{"formula": "largely disordered Be3Ni/amorphous Al2O3, with 4.5 O/nm² at the interface", "xc": "ML-r2SCAN", "remark": "a learned potential made the glass", "unrelaxed work of separation [J/m²]": 3.11}
{"formula": "Re3Zr/amorphous Al2O3, with 4.5 O/nm² at the interface", "xc": "ML-r2SCAN", "remark": "a learned potential made the glass", "unrelaxed work of separation [J/m²]": 2.83}
{"formula": "Bi3Co on amorphous HfSiO4 with 2 O/nm² between them", "xc": "ML-r2SCAN", "remark": "a learned potential made the glass", "unrelaxed work of separation [J/m²]": 0.71}
{"formula": "HfPt/amorphous SiO2", "xc": "ML-r2SCAN", "remark": "a learned potential made the glass", "unrelaxed work of separation [J/m²]": 2.16}
{"formula": "Zn3Mo on amorphous SiO2", "xc": "ML-r2SCAN", "remark": "a learned potential made the glass", "unrelaxed work of separation [J/m²]": 0.24}
{"formula": "Hf3Fe/amorphous SiO2", "xc": "ML-r2SCAN", "remark": "a learned potential made the glass", "unrelaxed work of separation [J/m²]": 2.94}
{"formula": "Y3Ag on amorphous HfO2", "xc": "ML-r2SCAN", "remark": "a learned potential made the glass", "unrelaxed work of separation [J/m²]": 3.73}
{"formula": "AlRu/amorphous Al2O3", "xc": "ML-r2SCAN", "remark": "a learned potential made the glass", "unrelaxed work of separation [J/m²]": 1.95}
{"formula": "Ti3Mo/amorphous Al2O3", "xc": "ML-r2SCAN", "remark": "a learned potential made the glass", "unrelaxed work of separation [J/m²]": 3.70}
{"formula": "Os3Y/amorphous Al2O3", "xc": "ML-r2SCAN", "remark": "a learned potential made the glass", "unrelaxed work of separation [J/m²]": 2.52}
{"formula": "largely disordered Re3Ca/amorphous Al2O3", "xc": "ML-r2SCAN", "remark": "a learned potential made the glass", "unrelaxed work of separation [J/m²]": 3.71}
{"formula": "crystalline Ru3NbN4/amorphous Al2O3", "xc": "ML-r2SCAN", "remark": "a learned potential made the glass", "unrelaxed work of separation [J/m²]": 1.45}
{"formula": "RuSc/amorphous HfSiO4", "xc": "ML-r2SCAN", "remark": "a learned potential made the glass", "unrelaxed work of separation [J/m²]": 2.64}
{"formula": "crystalline TiTc on amorphous Al2O3 with 7 O/nm² between them", "xc": "ML-r2SCAN", "remark": "a learned potential made the glass", "unrelaxed work of separation [J/m²]": 2.72}
{"formula": "ZrBa/amorphous ZrO2", "xc": "ML-r2SCAN", "remark": "a learned potential made the glass", "unrelaxed work of separation [J/m²]": 2.83}
{"formula": "Ca3Mo/amorphous ZrO2", "xc": "ML-r2SCAN", "remark": "a learned potential made the glass", "unrelaxed work of separation [J/m²]": 3.43}
{"formula": "Sn3Mg/amorphous HfSiO4", "xc": "ML-r2SCAN", "remark": "a learned potential made the glass", "unrelaxed work of separation [J/m²]": 0.92}
{"formula": "Y3Si/amorphous ZrO2", "xc": "ML-r2SCAN", "remark": "a learned potential made the glass", "unrelaxed work of separation [J/m²]": 4.37}
{"formula": "largely disordered PbRh/amorphous HfO2", "xc": "ML-r2SCAN", "remark": "a learned potential made the glass", "unrelaxed work of separation [J/m²]": 0.54}
{"formula": "largely disordered Ru3Sr on amorphous HfO2", "xc": "ML-r2SCAN", "remark": "a learned potential made the glass", "unrelaxed work of separation [J/m²]": 3.30}
{"formula": "crystalline Mo3ZrC4/amorphous HfO2", "xc": "ML-r2SCAN", "remark": "a learned potential made the glass", "unrelaxed work of separation [J/m²]": 1.62}
{"formula": "Au3Mn/amorphous HfO2, with 7 O/nm² at the interface", "xc": "ML-r2SCAN", "remark": "a learned potential made the glass", "unrelaxed work of separation [J/m²]": 3.06}
{"formula": "Nb3Ga on amorphous HfO2", "xc": "ML-r2SCAN", "remark": "a learned potential made the glass", "unrelaxed work of separation [J/m²]": 2.11}
{"formula": "W3Tc on amorphous Al2O3", "xc": "ML-r2SCAN", "remark": "a learned potential made the glass", "unrelaxed work of separation [J/m²]": 2.42}
{"formula": "largely disordered MgRu/amorphous HfO2, with 4.5 O/nm² at the interface", "xc": "ML-r2SCAN", "remark": "a learned potential made the glass", "unrelaxed work of separation [J/m²]": 4.20}
{"formula": "Cu3W on amorphous HfO2", "xc": "ML-r2SCAN", "remark": "a learned potential made the glass", "unrelaxed work of separation [J/m²]": 1.42}
{"formula": "MnSi3/amorphous Al2O3, with 2 O/nm² at the interface", "xc": "ML-r2SCAN", "remark": "a learned potential made the glass", "unrelaxed work of separation [J/m²]": 1.88}
{"formula": "largely disordered HfRu/amorphous Al2O3", "xc": "ML-r2SCAN", "remark": "a learned potential made the glass", "unrelaxed work of separation [J/m²]": 3.81}
{"formula": "largely disordered LuTl/amorphous HfSiO4, with 2 O/nm² at the interface", "xc": "ML-r2SCAN", "remark": "a learned potential made the glass", "unrelaxed work of separation [J/m²]": 2.78}
{"formula": "CoSb on amorphous HfO2 with 4.5 O/nm² between them", "xc": "ML-r2SCAN", "remark": "a learned potential made the glass", "unrelaxed work of separation [J/m²]": 1.79}
{"formula": "largely disordered W3La/amorphous Al2O3, with 7 O/nm² at the interface", "xc": "ML-r2SCAN", "remark": "a learned potential made the glass", "unrelaxed work of separation [J/m²]": 2.45}
{"formula": "NiY/amorphous ZrO2", "xc": "ML-r2SCAN", "remark": "a learned potential made the glass", "unrelaxed work of separation [J/m²]": 3.67}